Machine-learning estimates for possibly hypothetical materials (not calculations):

According to ML-PBEsol+U, CsCaWReO8 (space group Cm, monoclinic) has an ε∞ of 2.97.

According to ML-r2SCAN, Ga2Sn2Te2CSe (space group Cc, monoclinic) has an ε∞ of 12.7.

At the ML-HSE06 level, BaYCuO3 (space group P2/c) shows an ε∞ of 3.89.

At the ML-HSE06 level, LaErO3 (space group P3m1, trigonal) shows an ε∞ of 3.94.